Learned estimates of DFT results for known or invented materials.

Compound  Space group  Theory  Polaron-renormalized electron effective mass [mₑ]
Na6MoN4  P63mc, #186  ML-r2SCAN  1.8